Estimates for ideal, clean interfaces

Sr2TiO4(001) with an Al3Sc(111) overlayer was studied in ML-estimated r²SCAN+rVV10 (remark: this method failed a lab check: a work of adhesion's change between two substrates), where its work of separation equals 1 J/m^2. Within ML-estimated r²SCAN+rVV10, a hexagonal Co(10-10)/rhombohedral KLaTe2(01-12) junction (remark: this method failed a lab check: work of separation) is found to have a work of separation of 1.4 J/m^2. a tetragonal SrNb4O6(001)/cubic ThRh3(110) junction was studied in ML-estimated r²SCAN+rVV10, where its work of separation equals 2.2 J/m^2. an orthorhombic NdRhO3(100)/orthorhombic BaSiN2(010) junction was studied in ML-estimated r²SCAN+rVV10, where its work of separation equals 1.2 J/m^2. a hexagonal SrAg5(0001)/rhombohedral Ti2O3(01-12) junction was studied in ML-estimated r²SCAN+rVV10, where its work of separation equals 1.4 J/m^2. Within ML-estimated r²SCAN+rVV10, a cubic CuCl(110)/rhombohedral Sb2Te3(0001) junction is found to have a work of separation of 0.3 J/m^2. Within ML-estimated r²SCAN+rVV10, Fm-3m NbC(100) on P41212 SiO2(001) (remark: this method failed a lab check: work of separation) is found to have a work of separation of 1.4 J/m^2. VSi2(0001) with a Mg(0001) overlayer was studied in ML-estimated r²SCAN+rVV10 (remark: this method has passed no lab check, and failed one on pairs that react), where its work of separation equals 1.9 J/m^2. a rhombohedral ZrCl2(0001)/rhombohedral RbTmO2(0001) junction was studied in ML-estimated r²SCAN+rVV10, where its work of separation equals 0.2 J/m^2. Within ML-estimated r²SCAN+rVV10, a hexagonal Tm(0001)/cubic HfIr3(111) junction is found to have a work of separation of 4.3 J/m^2. Within ML-estimated r²SCAN+rVV10, a cubic YRh2(111)/orthorhombic LaFeO3(110) junction (remark: this method failed a lab check: work of separation) is found to have a work of separation of 2.8 J/m^2. Within ML-estimated r²SCAN+rVV10, P-3m1 PtTe2(0001) on C2/c SrAl4O7(100) (remark: this method failed a lab check: work of separation) is found to have a work of separation of 0.4 J/m^2. a cubic GeTe(100)/cubic ScNiBi(100) junction was studied in ML-estimated r²SCAN+rVV10, where its work of separation equals 1.7 J/m^2. Within ML-estimated r²SCAN+rVV10, Fm-3m Rh(100) on Pnma NaMgF3(010) (remark: this method failed a lab check: work of separation) is found to have a work of separation of 0.8 J/m^2. a cubic CuS2(100)/tetragonal Pt2Si(100) junction was studied in ML-estimated r²SCAN+rVV10, where its work of separation equals 1.4 J/m^2. Within ML-estimated r²SCAN+rVV10, a tetragonal CuAl2(110)/hexagonal Y5Si3(0001) junction is found to have a work of separation of 2.9 J/m^2.